Surrogate-model predictions

Within ML-predicted r2SCAN+rVV10, a cubic NaCl(100)/rhombohedral Bi₂Te₂Se(0001) stack is found to have a work of separation of 0.23 J/m².
a cubic La(110)/cubic KBr(110) stack was studied in ML-predicted r2SCAN+rVV10 (remark: this method failed a lab check: work of separation), where its work of separation equals 0.51 J/m².
a cubic Cu₃Au(111)/orthorhombic Sr₂Ge(100) stack was studied in ML-predicted r2SCAN+rVV10 (remark: this method failed a lab check: work of separation), where its work of separation equals 1.45 J/m².
Within ML-predicted r2SCAN+rVV10, an AlB2-type YbSi₂(112̄0)/orthorhombic ScSi(010) stack is found to have a work of separation of 1.96 J/m².
Within ML-predicted r2SCAN+rVV10, a trigonal PtS₂(0001)/tetragonal BaTe₂(100) stack is found to have a work of separation of 0.38 J/m².
Within ML-predicted r2SCAN+rVV10, Pmmn Ag3Sn(100) on Fm-3m LaH2(110) is found to have a work of separation of 1.37 J/m².
a C15 LuIr₂(111)/hexagonal Re(101̄1) stack was studied in ML-predicted r2SCAN+rVV10, where its work of separation equals 5.33 J/m².
a tetragonal AgLaOS(001)/tetragonal KrF₂(112) stack was studied in ML-predicted r2SCAN+rVV10, where its work of separation equals 1.06 J/m².
a tetragonal Hf₂Ge(211)/face-centered cubic Ni(110) stack was studied in ML-predicted r2SCAN+rVV10, where its work of separation equals 3.84 J/m².
P6/mmm LaGa2(0001) on F-43m GaSb(110) was studied in ML-predicted r2SCAN+rVV10 (remark: this method failed a lab check: work of separation), where its work of separation equals 1.82 J/m².
Within ML-predicted r2SCAN+rVV10, P4/nmm SnO(001) on I41/amd TiO2(112) is found to have a work of separation of 0.45 J/m².
a tetragonal Ba₃SiO₅(001)/tetragonal AgYTe₂(001) stack was studied in ML-predicted r2SCAN+rVV10, where its work of separation equals 1.26 J/m².
Within ML-predicted r2SCAN+rVV10, F-43m ZnS(110) on Fm-3m SnTe(100) is found to have a work of separation of 0.28 J/m².
a cubic RuAl(100)/tetragonal MnIr(110) stack was studied in ML-predicted r2SCAN+rVV10, where its work of separation equals 5.35 J/m².
the La(111)/SrMoO₄(001) interface was studied in ML-predicted r2SCAN+rVV10 (remark: this method failed a lab check: a work of adhesion's change between two substrates), where its work of separation equals 1.52 J/m².
Within ML-predicted r2SCAN+rVV10, a cubic TiN(100)/cubic Nb₃Sn(100) stack is found to have a work of separation of 1.97 J/m².
Within ML-predicted r2SCAN+rVV10, a monoclinic Sr₂Ru₃O₁₀(100)/cubic LaMg(111) stack is found to have a work of separation of 4.2 J/m².
Within ML-predicted r2SCAN+rVV10, a tetragonal VNi₃(101)/rhombohedral RbTmO₂(101̄4) stack (remark: this method failed a lab check: work of separation) is found to have a work of separation of 2.47 J/m².
the Al₃Sc(111)/Na₂O(110) interface was studied in ML-predicted r2SCAN+rVV10 (remark: this method failed a lab check: a work of adhesion's change between two substrates), where its work of separation equals 1.33 J/m².
a scheelite CaWO₄(001)/cubic BaSe(100) stack was studied in ML-predicted r2SCAN+rVV10, where its work of separation equals 0.39 J/m².
a cubic Ir(111)/rhombohedral B₆As(0001) stack was studied in ML-predicted r2SCAN+rVV10 (remark: this method failed a lab check: work of separation), where its work of separation equals 3.98 J/m².
La(001) on Mg-ended KMgF3(001) (cubic perovskite structure) was studied in ML-predicted r2SCAN+rVV10 (remark: this method failed a lab check: a work of adhesion's change between two substrates), where its work of separation equals 0.53 J/m².
a pyrite-type PdSb₂(110)/cubic NbN(100) stack was studied in ML-predicted r2SCAN+rVV10, where its work of separation equals 1.53 J/m².
P63/mmc AuSn(0001) on P6/mmm AlB2(10-11) was studied in ML-predicted r2SCAN+rVV10, where its work of separation equals 1.97 J/m².
Within ML-predicted r2SCAN+rVV10, the Ni(001)/B-ended W₂B(001) interface (remark: this method has passed no lab check, and failed one on pairs that react) is found to have a work of separation of 4.5 J/m².
C2/m NbTe2(20-1) on Im-3m Mo(100) was studied in ML-predicted r2SCAN+rVV10, where its work of separation equals 2.35 J/m².
Within ML-predicted r2SCAN+rVV10, a cubic Rb₂S(111)/monoclinic HfSe₃(001) stack is found to have a work of separation of 0.26 J/m².
Within ML-predicted r2SCAN+rVV10, a trigonal Ta₂C(0001)/orthorhombic Ta₅B₆(010) stack is found to have a work of separation of 6.53 J/m².
Within ML-predicted r2SCAN+rVV10, the Os(0001)/C54-type TiSi₂(111) interface (remark: this method has passed no lab check, and failed one on pairs that react) is found to have a work of separation of 4.14 J/m².
a rhombohedral Sb(011̄5)/tetragonal NbPd₃(101) stack was studied in ML-predicted r2SCAN+rVV10, where its work of separation equals 2.9 J/m².
Within ML-predicted r2SCAN+rVV10, a tetragonal SnO₂(100)/cubic CdF₂(110) stack is found to have a work of separation of 1.33 J/m².
a fcc Au(110)/trigonal SiO₂(101̄1) stack was studied in ML-predicted r2SCAN+rVV10 (remark: this method failed a lab check: work of separation), where its work of separation equals 1.46 J/m².